Estimates, from a fitted model

# ML-estimated total thermal conductivity [W/(m K)]; ML-estimated formation enthalpy [eV atom⁻¹]
ScMnCl2O4: 3.47, -2.1
RbSAg: 0.81, -0.79
MgSmAsO: 4.07, -2.3
HoInO3: 9.5, -2.9